Estimates from a network trained on simulations (not simulated directly)

Calculations on EuCu4Al8 (space group I4/mmm) with ML-r2SCAN yield a shear modulus of 75 GPa.

Calculations on a film of Ta2Ni(211) on BaSrTi2O6(100) [perovskite (110)] with ML-r2SCAN+rVV10 with HSE06 band edges (remark: this method failed a lab check) yield an Ec − EF at the interface of 0.0 eV.

With ML-r2SCAN with HSE06's shift, we obtain for amorphous Hf77Si13Zr10 oxide (remark: a learned potential made the glass; this method failed a lab check) an estimated Tauc optical gap of 5.5 eV.

Calculations on Hf3V3In3Bi2S12 (space group P63/mcm) with ML-r2SCAN yield a heat of formation of -1.1 eV/atom.

With ML-HSE06, we obtain for Cl_O in β-AgAlO2 (remark: further charges may be stable) an ε(0/+1) − Ev of 2.4 eV.

Calculations on PtTa on amorphous Al2O3 with 2 O/nm² between them with ML-r2SCAN (remark: a learned potential made the glass) yield an unrelaxed W_sep of 2.6 J/m2.

Calculations on a-SiO2/(Dy,C)Ox/a-HfO2 (Dy:C = 75:25 in the interlayer) with ML-r2SCAN (remark: a learned potential made the glass; this method failed a lab check; the HfO2 is largely crystalline) yield a gate threshold voltage shift of -0.38 V.

Calculations on Fe2 Li2 O6 Te1 (space group P2_1) with ML-r2SCAN+U yield a shear modulus of 44 GPa.

With ML-r2SCAN, we obtain for a neutral Bi vacancy in BiPdLa (space group P213) (Bi-rich) a defect formation enthalpy ΔHf of 3.1 eV.

With ML-r2SCAN, we obtain for LaYH4 (lanthanum yttrium hydride) (space group R-3m) an estimated band gap of 0.0 eV.

Calculations on a-Te-In-As-Ge (29 at.% In, 21 at.% As and 9 at.% Ge, balance Te) with ML-r2SCAN with HSE06's shift (remark: a learned potential made the glass; this method failed a lab check) yield an estimated Tauc optical gap of 0.6 eV.

With ML-HSE06, we obtain for interstitial Cu in TlCuPaSe3 (space group Cmcm) (remark: further charges may be stable) an ε(0/+1) − Ev of 1.5 eV.

Calculations on the In0.1875Al0.6875Ga0.125P/GaAs interface (substrate: GaAs(001)) with ML-HSE06+SOC (remark: this method failed a lab check) yield a conduction band discontinuity ΔEc (positive if higher in the second layer) of 0.1 eV.

With ML-HSE06, we obtain for the (110) surface of MgAl2O4 (magnesium aluminum oxide) (space group I-43m) (from the bulk band edges) an ionization potential (IP) of 8.6 eV.

With ML-r2SCAN+rVV10, we obtain for O2 Sn1 Te1 Zn1 (space group P4_2/mnm) an estimated band gap of 0.0 eV.

With ML-r2SCAN, we obtain for Hf3CdTe4 (space group Pa-3) a bulk resistivity at room temperature of 90 micro-ohm cm.